Estimated by a model fitted to DFT

Interstitial Ru ($\mathrm{Ru_{i}}$) diffusion in wurtzite aluminum nitride [P6$_{3}$mc, #186] (q=+3) was studied in ML-estimated DFT-r2SCAN, where its migration barrier equals 2.5 eV.
Interstitial vanadium diffusion in zinc-blende ZnS [F$\bar{4}$3m, #216] (q=+3) was studied in estimated DFT-r2SCAN, where its migration barrier equals 1.31 eV.
W on Cu's site next to interstitial C in Cu2O [Pn-3m] was studied in surrogate DFT-HSE06 (remark: shallow levels aren't counted), where its transition level above valence band (+1/0) equals 0.57 eV.
Interstitial As ($\mathrm{As_{i}}$) diffusion in zircon-type hafnium silicate [I4$_{1}$/amd, #141] (q=0) was studied in ML-estimated DFT-r2SCAN, where its migration barrier equals 0.51 eV.
Within ML-DFT-HSE06, a Si dopant on a Sn site adjacent to a Sr dopant on a Sn site in cassiterite (tin dioxide) is found to have a binding energy (positive if they attract) (Si_Sn(0) + Sr_Sn(-1) → Si_Sn–Sr_Sn(-1)) of 1.03 eV.
Within ML-DFT-HSE06, interstitial Mo ($\mathrm{Mo_{i}}$) diffusion in anatase titanium dioxide [I4$_{1}$/amd, #141] (q=+3) is found to have a migration barrier of 1.57 eV.
Within ML-estimated DFT-HSE06, interstitial Sn ($\mathrm{Sn_{i}}$) diffusion in rhombohedral lithium tantalate [R3c, #161] (q=+4) is found to have a migration barrier of 2.87 eV.
Within ML-DFT-HSE06, a Be dopant on a Ga site adjacent to a Cl interstitial defect in monoclinic gallium oxide is found to have a binding energy (positive if they attract) (between neutral defects) of 3.02 eV.
A F dopant on an O site adjacent to a Lu dopant on a Zr site in monoclinic zirconia [P2$_{1}$/c, #14] was studied in estimated DFT-HSE06, where its binding energy (positive if they attract) (F_O(+1) + Lu_Zr(-1) → F_O–Lu_Zr(0)) equals 0.43 eV.
Within surrogate DFT-HSE06, a Cd dopant on a Ga site adjacent to a Si dopant on a Ga site in zinc-blende gallium arsenide [F$\bar{4}$3m, #216] is found to have a binding energy (positive if they attract) (Cd_Ga(-1) + Si_Ga(+1) → Cd_Ga–Si_Ga(0)) of 0.34 eV.
An As dopant on a Si site adjacent to a Pt dopant on a C site in 4H-silicon carbide [P6$_{3}$mc, #186] was studied in surrogate DFT-HSE06, where its binding energy (positive if they attract) (Fermi level at the valence band's top) equals -0.8 eV.
A Nb dopant on an In site adjacent to a Mn interstitial defect in IGZO (InGaZnO$_{4}$) [P2/m, #10] (ordered mixed crystal) was studied in ML-predicted DFT-HSE06, where its binding energy (positive if they attract) (between neutral defects) equals 0.22 eV.
Within surrogate DFT-HSE06, a Hf dopant on a Zn site adjacent to a Si dopant on a Se site in zinc-blende ZnSe is found to have a binding energy (positive if they attract) (Hf_Zn(+2) + Si_Se(-1) → Hf_Zn–Si_Se(+1)) of 1.31 eV.
Within surrogate DFT-HSE06, Te at a substitutional site adjacent to a Li interstitial defect in diamond cubic silicon is found to have a binding energy (positive if they attract) (Te_Si(0) + Li_i(+1) → Te_Si–Li_i(+1)) of 0.43 eV.
Si on Al's site next to Si on Al's site in alpha-Al2O3 [R-3c] was studied in ML-DFT-HSE06 (remark: shallow levels aren't counted), where its transition level below conduction band (+2/0) equals 1.82 eV.
Zr on Ga's site next to interstitial Ga in wurtzite GaN [P63mc] was studied in ML-estimated DFT-HSE06, where its binding energy (positive if they attract) (Zr_Ga(+1) + Ga_i(+1) + 2 e⁻ → Zr_Ga–Ga_i(0)) equals 0.74 eV.
Within ML-predicted DFT-HSE06, an Al dopant on a B site adjacent to a Nb dopant on a B site in h-boron nitride is found to have a binding energy (positive if they attract) (Al_B(0) + Nb_B(+1) → Al_B–Nb_B(+1)) of 0.51 eV.
A Fe dopant on a Hf site adjacent to a Sr dopant on a Hf site in m-hafnium oxide was studied in ML-DFT-HSE06 (remark: shallow levels aren't counted), where its transition level above valence band (-1/-2) equals 1.7 eV.
Within surrogate DFT-HSE06, a P dopant on a Zr site adjacent to a Sc dopant on a Hf site in HZO (HfZrO$_{4}$) [Pc, #7] (ordered mixed crystal) is found to have a binding energy (positive if they attract) (P_Zr(-1) + Sc_Hf(-1) → P_Zr–Sc_Hf(-2)) of 0.05 eV.
Within estimated DFT-r2SCAN, interstitial Ni ($\mathrm{Ni_{i}}$) diffusion in zinc-blende indium phosphide [F$\bar{4}$3m, #216] (q=+2) is found to have a migration barrier of 0.95 eV.
Interstitial C next to interstitial Li in alpha-quartz SiO2 [P3221] was studied in ML-predicted DFT-HSE06, where its binding energy (positive if they attract) (C_i(0) + Li_i(+1) → C_i–Li_i(+1)) equals 0.49 eV.
Within ML-estimated DFT-r2SCAN, diffusion of N-site In via N vacancies in WC-type tantalum nitride [P$\bar{6}$m2, #187] is found to have a migration barrier of 5.17 eV.
Diffusion of C-site Sr via C vacancies in rock-salt titanium carbide [Fm$\bar{3}$m, #225] was studied in estimated DFT-r2SCAN, where its migration barrier equals 4.36 eV.
An Al dopant on a Zn site adjacent to a Ta dopant on a Zn site in wurtzite zinc oxide [P6$_{3}$mc, #186] was studied in ML-predicted DFT-HSE06, where its binding energy (positive if they attract) (Al_Zn(+1) + Ta_Zn(+1) → Al_Zn–Ta_Zn(+2)) equals -0.5 eV.